Rough figures, taken from calculations and perturbed at random

{"formula": "HfZrO4", "sg": "Pc", "case": "Al_Hf-Ta_Hf pair, an ordered alloy", "xc": "approximate HSE06", "remark": "the host may rearrange around Al_Hf–Ta_Hf(+2); the host may rearrange around Al_Hf(+1)", "binding energy for Al_Hf(+1) + Ta_Hf(+1) → Al_Hf–Ta_Hf(+2) [eV]": 0.03}
{"formula": "zinc-blende GaAs", "case": "Te substituting for As with Zn occupying one Ga site as its nearest neighbour", "xc": "approximate HSE06", "neutral complex dissociation energy [eV]": 1.74}
{"formula": "wurtzite ZnO", "case": "substitutional Li on the Zn site paired with Na substituting for Zn at nearest-neighbour distance", "xc": "approximate HSE06", "remark": "Li_Zn probably holds its hole too weakly here; a level of Na_Zn may be missing", "binding energy (Fermi level at the conduction band's bottom) [eV]": -0.19}
{"formula": "c-In2O3", "case": "Al_In-Si_In pair", "xc": "approximate HSE06", "reaction energy gain for Al_In(0) + Si_In(+1) → Al_In–Si_In(+1) [eV]": 0.15}